Estimates only: a machine-learned model predicted what each named method would give, and no value below is a calculation or measurement. Some random noise has been added.

Entry for C_{i}–Sn_{B} in h-BN (P63/mmc): estimated HSE06 binding energy (positive if they attract) (between neutral defects) = 3.52 eV.
Turning to a complex of the Al_W substitutional defect and titanium on the W sublattice at nearest-neighbour separation in monolayer WSe₂ (remark: all defects neutral), the estimated HSE06 pair binding energy amounts to 0.8 eV.
The binding energy (positive if they attract) (between neutral defects) for a vacancy of O next to Ti on Sn's site in alpha-SnO (P4/nmm), according to estimated HSE06, is about 0.1 eV.
For a system consisting of the N_{P}–Zr_{In} complex in zinc blende InP (F-43m, no. 216), the estimated HSE06 Eb for neutral pair from neutral constituents (isolated defects minus complex) is 1.6 eV.
The table lists the estimated HSE06 binding energy Eb (neutral pair from neutral constituents, energy released on pairing) for Bi on O's site next to Si on In's site in bixbyite In2O3 (Ia-3) as about 1.2 eV.
